crystal, symmetry, system, functional, remark, result
CaYZnGa, F-43m, (1 1 0) surface plane, ML-r²SCAN, -, work function Φ 3.3 eV
amorphous 80.2SiO2·7Na2O·12.8TiO2, -, -, ML-r²SCAN, a learned potential made the glass, zero-frequency dielectric constant 5.3
AuGe4, F222, -, ML-r2SCAN+rVV10, -, bulk modulus B 77 GPa
CaY2HfSe6, R-3m, "migration of the Hf interstitial, ion charge: 3, path: the easiest", ML-r2SCAN+rVV10 on a learned potential's paths, -, activation energy for migration 1.7 eV
YCo2/GaN(000-1) interface, -, -, ML-r²SCAN, -, specific interface energy γi 0.4 J m⁻²
pyrochlore Pb2Ir2O7, -, "neutral O monovacancy, O-rich limit", ML-r²SCAN, -, energy of formation 0.5 eV
HgBe4Te4Se, R3m, -, ML-HSE, -, clamped-ion dielectric permittivity ε(∞) 7.4
ZrAuGa, F-43m, Mn atom occupying a Ga lattice site, ML-HSE, further charges may be stable, acceptor ionization energy (0/-) 0.3 eV
amorphous 52.7La2O3·47.3SiO2, -, -, ML-r2SCAN+rVV10, a learned potential made the glass, elastic modulus (E) 78 GPa
β-Al0.5In0.25Ga1.25O3/β-AlGaO3 interface (substrate: β-AlIn0.25Ga0.75O3(001)), -, -, an ML model of a dielectric-dependent hybrid + spin-orbit coupling, this method failed a lab check, valence band offset (first layer relative to the second layer) 0.2 eV
Pb(111)/HfC(110) stack, -, -, ML-r2SCAN+rVV10, this method failed a lab check, reversible work per unit area to separate the interface into two free surfaces 2.4 J m⁻²
CsAcBeVAsS4, P21/c, -, ML-r²SCAN, -, mh* 2.2 m₀